# Predictions of a model fitted to DFT for materials that may not exist (not simulated directly)

ML-r²SCAN with HSE06 band edges run on 4H-SiC (0001)/MoNi4 interface (remark: this method failed a lab check) finished: n-SBH = 1.54 eV
ML-r²SCAN with HSE06 band edges run on SiGe (001)/ErH2 interface (remark: this method failed a lab check; 4f levels left out) finished: n-SBH = 0.33 eV
ML-r²SCAN with HSE06 band edges run on BeTe (110)/NiB interface (remark: this method failed a lab check) finished: n-SBH = 1.58 eV
ML-r²SCAN with HSE06 band edges run on O-terminated diamond (001)/SnP3 interface (remark: this method failed a lab check) finished: n-SBH = 2.76 eV
ML-r²SCAN with HSE06 band edges run on 6H-SiC (0001)/CuS2 interface (remark: this method failed a lab check) finished: n-SBH = 0.45 eV
ML-r²SCAN with HSE06 band edges run on Ge (111)/Hf5Ge3 interface (remark: this method failed a lab check) finished: n-SBH = 0.55 eV
ML-r²SCAN with HSE06 band edges run on AlGaN2 (000-1)/RhTe2 interface (remark: this method failed a lab check) finished: n-SBH = 3.04 eV
ML-r²SCAN with HSE06 band edges run on GaN (0001)/Bi interface (remark: this method failed a lab check) finished: n-SBH = 0.67 eV
ML-r²SCAN with HSE06 band edges run on ZnO (0001)/ErSi interface (remark: this method failed a lab check; 4f levels left out) finished: n-SBH = -0.59 eV
ML-r²SCAN with HSE06 band edges run on SiGe (001)/Cr3Si interface (remark: this method failed a lab check) finished: n-SBH = 0.68 eV
ML-r²SCAN with HSE06 band edges run on 3C-SiC (001)/PtTe2 interface (remark: this method failed a lab check) finished: n-SBH = 0.38 eV
ML-r²SCAN with HSE06 band edges run on La2Ni3 on diamond(110) (remark: this method failed a lab check) finished: n-SBH = 4.11 eV